* MnHfF₆ (#148), manganese–hafnium anti-site defect pair, charge: 0: ML-r2SCAN+U close anti-site pair energy 2.10 eV
* Na2Zn2O3 (I41/amd), Na and Zn on each other's sites, charge: 0: ML-DFT (r2SCAN) close anti-site pair energy 1.10 eV
* Ba₃Y₂Cu₂PbO₁₀ (#12), copper–lead anti-site defect pair, charge: 0: ML-DFT (r2SCAN) close anti-site pair energy 1.10 eV
* BaSrRu₂O₆ (#123), barium–strontium anti-site defect pair, charge: 0: ML-DFT (r2SCAN) close anti-site pair energy 0.15 eV
* HgSiSe₃ (#62), selenium–mercury anti-site defect pair, charge: 0: ML-DFT (r2SCAN) close anti-site pair energy 2.34 eV
* CaMgIn₂O₅ (#63), magnesium–indium anti-site defect pair, charge: 0: ML-DFT (r2SCAN) close anti-site pair energy 0.35 eV
* Tm₂Ti₁₂P₇ (#174), titanium–thulium anti-site defect pair, charge: 0: ML-DFT (r2SCAN) close anti-site pair energy 1.34 eV
* BiGaO₃ (#161), gallium–bismuth anti-site defect pair, charge: 0: ML-DFT (r2SCAN) close anti-site pair energy 3.15 eV